| Formula | Symmetry | Case | Theory | VBM depth below vacuum [eV] |
|---|---|---|---|---|
| Al2Mg2O5 | Cmcm, No. 63 | (001) slab | ML-r2SCAN+rVV10 | 6.46 |
| wurtzite boron antimonide | - | (21-30) slab | ML-r²SCAN | 4.68 |
| Bi3Ta3Pa2O17 | P-1, No. 2 | (001) slab | ML-r²SCAN | 6.15 |
| MgAg2O4 | I41/amd, No. 141 | (100) slab | ML-r2SCAN+U+rVV10 | 6.45 |
| Bi2Ra5O2 | Pnma, No. 62 | (010) slab | ML-r²SCAN | 2.24 |
| PbO | P2/m | (212) surface | ML-r²SCAN | 4.80 |
| La3ThV4O12 | Pm | (011) surface | ML-r²SCAN | 2.90 |
| Rb3Bi2V3O12 | P63 | (11-20) surface | ML-r²SCAN | 5.65 |
| ordered In0.2Al0.8Sb | Cmc21, No. 36 | (510) slab | ML-r²SCAN | 5.06 |
| Mg5Al4Ga6S20 | P1 | (001) surface | ML-r2SCAN+rVV10 | 6.33 |
| VFeCaO4 | P21/c, No. 14 | (11-1) slab | ML-r²SCAN | 3.64 |
| Li2MnBr6 | P-31m | (11-22) surface | ML-r2SCAN+U+rVV10 | 7.13 |